These calculated values have been blurred a little, so none is exact

Compound  Case  Functional  Result
C-type yttria  pair made of a substitutional Ge impurity at the Y site and an O-site vacancy  approximate HSE06  pair binding energy (E_F at midgap, positive if bound) 1.17 eV
monoclinic hafnia  pair made of a substitutional Ti impurity at the Hf site and an O-site vacancy  approximate HSE06  pair binding energy (Fermi level at the host's own trapped hole's level, positive if bound) 0.1 eV